compound	space group	method	predicted Eg [eV]
HfTi2NbZn8	#119	ML-HSE06	0.0
CsAuCl4	C2/c	ML-HSE06	3.0